Estimates, from a fitted model

Columns: ML-estimated coefficient of linear thermal expansion [ppm/°C]; ML-estimated bulk modulus [gigapascals]
Cu1.92F0.24N0.06O0.78 = 4.7, 105
SnZnSe2 = 13.2, 37.9
Zn0.102Li0.918MnO2 = 13.7, 122
FeCl2O4 = 23.2, 23.2
Mg5Si3 = 12.9, 56
Ir0.94Nb0.06O2 = 4.5, 294
TiGeO4 = 6.9, 215
Eu2O7Sb2 = 7.3, 156
Ga3Ag3Sn2S8 = 9.8, 43.4
Sc1.9Zn0.1O = 11.7, 127
MnZn2O4 = 10.7, 172
NiPd5 = 13.1, 188
Yb2Zr2O7 = 8.3, 182
ErNi3B7Os3O21 = 5.6, 167
Ta2Se5 = 12.3, 42.9
Li3MgGeF9 = 19.1, 61
ZnCrTe4 = 13.6, 38.2
Mg3SmSn = 16.4, 49.2
Rb3LiSb4H2O13 = 17.5, 59
MgTa2Cu3O9 = 7.7, 123
Pbca MgSb = 13.2, 42.0
Sr4ErB3O10 = 9.7, 81
Pbcn Zr3SnO8 = 5.9, 184
P-62m Ti6Si2Ge = 10.3, 136
F3Ga2 = 24.3, 26.4
KLuO2 = 13.0, 91
Er3Si4Ag4 = 12.9, 102
Cs2Sr3Ta2O9 = 13.4, 66
K3Li(CrO4)2 = 32.5, 29.5
R-3 Al4O12Sn3 = 6.0, 208
NaMgN = 18.3, 75
AuSbSe4 = 15.4, 26.9